Estimates, from a fitted model

For each compound: ML-estimated mean atomic volume [Å³]; ML-estimated temperature of fusion [kelvins]; ML-estimated Young's modulus [gigapascals]; ML-estimated bulk modulus [GPa]; ML-estimated Debye temperature [kelvins]
VCuS$_{2}$O$_{7}$ (P2$_{1}$/c): 12.48, 815, 61, 37.9, 364
Nb4NiO8: 11.40, 1782, 219, 194, 498
Ba$_{7}$Br$_{2}$F$_{12}$ (P-6): 20.1, 1406, 61, 55, 265
TmInSi (Cmcm): 21.3, 1467, 109, 77, 277
PdH9C4SCl: 10.94, 375, 14.0, 12.0, 225
Rb$_{6}$Cd$_{2}$MnO$_{6}$: 21.5, 1031, 38.7, 39.4, 206
Zr$_{4}$CdC$_{5}$Se$_{2}$N$_{3}$: 15.79, 1618, 96, 63, 310
SrZnSn: 27.8, 1237, 72, 42.4, 262
VPO (Immm): 11.62, 1638, 247, 177, 585
H$_{3}$O$_{10}$P$_{3}$Pr$_{2}$: 12.67, 1101, 71, 59, 376
Y$_{11}$H$_{8}$BrO: 18.26, 1487, 96, 66, 341
Ba2HoPO6: 14.05, 2170, 186, 140, 442
KNa3(IrO3)2: 12.42, 1231, 96, 85, 337
NdRbI4O12: 16.66, 888, 44.6, 33.6, 220
SrGd$_{5}$: 37.1, 1271, 38.7, 26.0, 157
KBS2O8: 13.20, 775, 39.7, 23.3, 356
NiAsH$_{4}$CO$_{4}$: 10.24, 641, 46.4, 31.8, 351
Sr$_{2}$As$_{2}$H$_{10}$CCl$_{2}$O$_{11}$: 11.77, 723, 39.8, 33.6, 319
SbRuNCl$_{4}$O: 24.5, 459, 18.6, 12.8, 155
Rb6Ge10O23 (Amm2): 14.79, 1306, 105, 76, 394
Y$_{2}$GeP$_{4}$S$_{15}$: 23.7, 1052, 36.6, 27.9, 260
Ce7InCo4Ge12: 20.4, 1484, 127, 91, 288
AuTeCl: 26.8, 680, 29.0, 28.1, 139
Na3B5H2O10: 10.00, 915, 62, 45.7, 473